# Neural-network predictions for possibly hypothetical materials (not first-principles results)

At the ML-r2SCAN+rVV10 level, Nb(110) on Ti-ended Ti3AlC2(0001) (312 MAX structure) (remark: this method failed a lab check) shows a work of separation of 4.37 J/m².

At the ML-r2SCAN+rVV10 level, the interface between Sn(100) and lithium niobate-type LiTaO3(10−10) (remark: this method failed a lab check) shows a work of separation of 0.43 J/m².

At the ML-r2SCAN+rVV10 level, Os(0001) on Pd2Si(11−21) (Fe2P structure) (remark: this method failed a lab check) shows a work of separation of 4.04 J/m².

According to ML-r2SCAN+rVV10, the interface between Pt3Sn(111) and CrB-type VB(111) (remark: this method failed a lab check) has a work of separation of 3.77 J/m².

At the ML-r2SCAN+rVV10 level, the interface between CuAu(101) and Ti-ended Mn5Si3-type Ti5Si3(0001) (remark: this method failed a lab check) shows a work of separation of 3.16 J/m².

According to ML-r2SCAN+rVV10, the interface between Zr(0001) and FeSi-type CoSi(110) (remark: this method failed a lab check) has a work of separation of 3.97 J/m².

According to ML-r2SCAN+rVV10, the interface between Pt(001) and C40-type NbSi2(0001) (remark: this method failed a lab check) has a work of separation of 5.27 J/m².

At the ML-r2SCAN+rVV10 level, the interface between AgMg(110) and rutile-type SnO2(100) (remark: this method failed a lab check) shows a work of separation of 2.03 J/m².

According to ML-r2SCAN+rVV10, the interface between Mo(110) and β-YF3-type YF3(111) (remark: this method failed a lab check) has a work of separation of 0.88 J/m².

At the ML-r2SCAN+rVV10 level, the interface between Rh(111) and rutile-type SnO2(110) (remark: this method failed a lab check) shows a work of separation of 1.83 J/m².

According to ML-r2SCAN+rVV10, Cr(110) on WO2(100) (tugarinovite structure) (remark: this method failed a lab check) has a work of separation of 2.75 J/m².

At the ML-r2SCAN+rVV10 level, the interface between CuZn(110) and Ti-ended 211 MAX-type Ti2GaC(0001) (remark: this method failed a lab check) shows a work of separation of 4.07 J/m².